A fitted model's guesses for known or invented materials (not simulated directly):

We ran ML-HSE06 + SOC on the InxGa1−xSb (x = 0.125)/In0.6875Al0.3125As0.8125Sb0.1875 heterojunction on a (001) InAs substrate (remark: this method failed a lab check) and found that its conduction band offset ΔEc (positive if lower in the first layer) is -0.42 eV. We ran ML-HSE06 + SOC on the InxGa1−xAs (x = 0.5625)/In0.6875Ga0.3125As0.1875P0.8125 heterojunction on a (001) GaP0.4375Sb0.5625 substrate (remark: this method failed a lab check) and found that its conduction band offset ΔEc (positive if lower in the first layer) is 0.31 eV. When the InxGa1−xAs (x = 0.5)/In0.375Al0.5Ga0.125As0.9375P0.0625 heterojunction on a (001) GaAs substrate is calculated with ML-HSE06 + SOC (remark: this method failed a lab check), the conduction band offset ΔEc (positive if lower in the first layer) is 0.53 eV. We ran ML-HSE06 + SOC on the ZnxCd1−xSe (x = 0.375)/GaAs1−xSbx (x = 0.125) heterojunction on a (001) In0.125Ga0.875As substrate (remark: this method failed a lab check) and found that its conduction band offset ΔEc (positive if lower in the first layer) is 0.30 eV. When the GaAs/GaAs1−xPx (x = 0.0625) heterojunction on a (001) Ge substrate is calculated with ML-HSE06 + SOC (remark: this method failed a lab check), the conduction band offset ΔEc (positive if lower in the first layer) is 0.03 eV. We ran ML-HSE06 + SOC on the InxGa1−xAs (x = 0.125)/GaP1−xSbx (x = 0.6875) heterojunction on a (001) InP substrate (remark: this method failed a lab check) and found that its conduction band offset ΔEc (positive if lower in the first layer) is 0.59 eV. When the InxAl1−xAs (x = 0.1875)/MgS1−xSex (x = 0.4375) heterojunction on a (001) In0.625Al0.375As substrate is calculated with ML-HSE06 + SOC (remark: this method failed a lab check), the conduction band offset ΔEc (positive if lower in the first layer) is 0.20 eV. We ran ML-HSE06 + SOC on InAs0.125P0.875/Cd0.1875Mg0.8125S0.4375Se0.5625 on In0.625Ga0.375P(001) (remark: this method failed a lab check) and found that its conduction band offset ΔEc (positive if lower in the first layer) is 0.53 eV. When In0.1875Al0.8125N/In0.3125Al0.1875Ga0.5N on GaN(0001) is calculated with ML-HSE06 + SOC (remark: this method failed a lab check), the conduction band offset ΔEc (positive if lower in the first layer) is -0.94 eV. We ran ML-HSE06 + SOC on AlAs0.4375P0.5625/AlAs0.5625Sb0.4375 on In0.2325Ga0.7675As(001) (remark: this method failed a lab check) and found that its conduction band offset ΔEc (positive if lower in the first layer) is 0.41 eV. When the InxAl1−xAs (x = 0.8125)/GaAs1−xSbx (x = 0.75) heterojunction on a (001) GaSb substrate is calculated with ML-HSE06 + SOC (remark: this method failed a lab check), the conduction band offset ΔEc (positive if lower in the first layer) is 0.35 eV. We ran ML-HSE06 + SOC on In0.25Ga0.75As/In0.9375Al0.0625As0.75P0.25 on GaAs(001) (remark: this method failed a lab check) and found that its conduction band offset ΔEc (positive if lower in the first layer) is -0.15 eV. We ran ML-HSE06 + SOC on the MgTe/HgxCd1−xTe (x = 0.4375) heterojunction on a (110) CdTe substrate (remark: this method failed a lab check) and found that its conduction band offset ΔEc (positive if lower in the first layer) is -1.47 eV. We ran ML-HSE06 + SOC on the In0.75Ga0.25As0.5Sb0.5/CdxMg1−xSe (x = 0.6875) heterojunction on a (001) GaSb substrate (remark: this method failed a lab check) and found that its conduction band offset ΔEc (positive if lower in the first layer) is 0.28 eV. When the InxAl1−xP (x = 0.5)/Si1−xGex (x = 0.03125) heterojunction on a (001) GaAs substrate is calculated with ML-HSE06 + SOC (remark: this method failed a lab check), the conduction band offset ΔEc (positive if lower in the first layer) is -0.64 eV. When the InxAl1−xN (x = 0.3125)/CdxZn1−xO (x = 0.25) heterojunction on a (0001) AlN substrate is calculated with ML-HSE06 + SOC (remark: this method failed a lab check), the conduction band offset ΔEc (positive if lower in the first layer) is -0.64 eV.